Estimated by a model fitted to DFT

{"compound": "Im-3m W(100) on Fm-3m BaSe(100)", "method": "ML-estimated r2SCAN+rVV10", "remark": "this method failed a lab check: work of separation", "W_sep [J/m^2]": 1.3}
{"compound": "Im-3m V(100) on P41212 SiO2(100)", "method": "ML-estimated r2SCAN+rVV10", "remark": "this method failed a lab check: work of separation", "W_sep [J/m^2]": 2.7}
{"compound": "Pm-3m NiAl(110) on P63/mmc InGaO3(11-20)", "method": "ML-estimated r2SCAN+rVV10", "remark": "this method failed a lab check: work of separation", "W_sep [J/m^2]": 1.8}
{"compound": "tetragonal tantalum arsenide (001) on cubic yttrium dititanate (110)", "method": "ML-estimated r2SCAN+rVV10", "remark": "this method failed a lab check: work of separation", "W_sep [J/m^2]": 1.7}
{"compound": "bct indium(110) on cubic HfW₂(111)", "method": "ML-estimated r2SCAN+rVV10", "W_sep [J/m^2]": 3.7}
{"compound": "titanium aluminide (101) in contact with rock salt-type vanadium nitride (001)", "method": "ML-estimated r2SCAN+rVV10", "remark": "this method has passed no lab check, and failed one on pairs that react", "W_sep [J/m^2]": 2.5}
{"compound": "cubic rubidium sulfide (111) on cubic Ca₃SnO(110)", "method": "ML-estimated r2SCAN+rVV10", "W_sep [J/m^2]": 0.6}
{"compound": "trigonal nickel ditelluride (0001) on orthorhombic red lead (110)", "method": "ML-estimated r2SCAN+rVV10", "remark": "this method failed a lab check: work of separation", "W_sep [J/m^2]": 0.3}
{"compound": "Ir(001) on C-ended W2C(110) (ζ-Fe2N structure)", "method": "ML-estimated r2SCAN+rVV10", "remark": "this method has passed no lab check, and failed one on pairs that react", "W_sep [J/m^2]": 4.5}
{"compound": "monoclinic Ni₃Sn₄(100) on orthorhombic ruthenium diphosphide (010)", "method": "ML-estimated r2SCAN+rVV10", "remark": "this method failed a lab check: work of separation", "W_sep [J/m^2]": 2.9}
{"compound": "Pnma HfSi(210) on Ia-3 Dy2O3(110)", "method": "ML-estimated r2SCAN+rVV10", "remark": "this method failed a lab check: work of separation", "W_sep [J/m^2]": 1.4}
{"compound": "anti-ThCr2Si2-type Gd₂BiO₂(101) on cubic TiRu(110)", "method": "ML-estimated r2SCAN+rVV10", "W_sep [J/m^2]": 2.4}
{"compound": "monoclinic dicopper tin trisulfide (010) on tetragonal InGaSb₂(100) [zincblende (110)]", "method": "ML-estimated r2SCAN+rVV10", "W_sep [J/m^2]": 0.8}
{"compound": "bct indium(101) on cubic BaMoO₃(111)", "method": "ML-estimated r2SCAN+rVV10", "W_sep [J/m^2]": 2}
{"compound": "P42/nmc Nb4O5(100) on Pnma Sb2S3(100)", "method": "ML-estimated r2SCAN+rVV10", "remark": "this method failed a lab check: work of separation", "W_sep [J/m^2]": 2.3}
{"compound": "orthorhombic YGe₃(010) on hexagonal Sc₅Si₃(101̄0)", "method": "ML-estimated r2SCAN+rVV10", "W_sep [J/m^2]": 2.9}
{"compound": "hexagonal BaAgP(0001) on cubic barium fluoride (111)", "method": "ML-estimated r2SCAN+rVV10", "W_sep [J/m^2]": 0.5}
{"compound": "Pm-3m PrB6(111) on P21/c MoO2(100)", "method": "ML-estimated r2SCAN+rVV10", "W_sep [J/m^2]": 1.8}
{"compound": "cubic yttrium hexaboride (110) on cubic nickel monoaluminide (110)", "method": "ML-estimated r2SCAN+rVV10", "W_sep [J/m^2]": 2.8}
{"compound": "monoclinic Cu₂SiS₃(010) on hexagonal gallium(II) sulfide (0001)", "method": "ML-estimated r2SCAN+rVV10", "W_sep [J/m^2]": 0.2}
{"compound": "cubic cesium tellurium bromide (111) on trigonal barium zincate (101̄0)", "method": "ML-estimated r2SCAN+rVV10", "W_sep [J/m^2]": 0.4}
{"compound": "cubic LuMg(110) on fluorite-type radium fluoride (111)", "method": "ML-estimated r2SCAN+rVV10", "remark": "this method failed a lab check: work of separation", "W_sep [J/m^2]": 0.9}
{"compound": "cubic calcium(111) on tetragonal diplatinum silicide (101)", "method": "ML-estimated r2SCAN+rVV10", "W_sep [J/m^2]": 3.2}
{"compound": "CrB-type tantalum monoboride (010) on titanium disilicide (010) [Cmcm]", "method": "ML-estimated r2SCAN+rVV10", "W_sep [J/m^2]": 4.8}
{"compound": "orthorhombic iridium monosilicide (101) on cubic xenon(111)", "method": "ML-estimated r2SCAN+rVV10", "remark": "this method failed a lab check: work of separation", "W_sep [J/m^2]": 0.3}
{"compound": "Be(0001) on MoB2(01−12) (rhombohedral MoB2 structure)", "method": "ML-estimated r2SCAN+rVV10", "remark": "this method has passed no lab check, and failed one on pairs that react", "W_sep [J/m^2]": 3.3}
{"compound": "hexagonal Nb₄AlC₃(0001) on cubic TiW(100) [bcc (100)]", "method": "ML-estimated r2SCAN+rVV10", "W_sep [J/m^2]": 4}
{"compound": "hexagonal rhenium(0001) on cubic calcium selenide (100)", "method": "ML-estimated r2SCAN+rVV10", "remark": "this method failed a lab check: work of separation", "W_sep [J/m^2]": 1.3}
{"compound": "Ga(010) on O-ended PtCoO2(0001) (delafossite structure)", "method": "ML-estimated r2SCAN+rVV10", "remark": "this method has passed no lab check, and failed one on pairs that react", "W_sep [J/m^2]": 3.1}
{"compound": "cubic ruthenium aluminide (111) on orthorhombic copper germanium telluride (101)", "method": "ML-estimated r2SCAN+rVV10", "W_sep [J/m^2]": 3.4}
{"compound": "cubic V₃Ge(110) on orthorhombic BaPd(010)", "method": "ML-estimated r2SCAN+rVV10", "W_sep [J/m^2]": 1.8}
{"compound": "tetragonal iron platinum (100) on tetragonal Zr₃Ge(100)", "method": "ML-estimated r2SCAN+rVV10", "W_sep [J/m^2]": 4.5}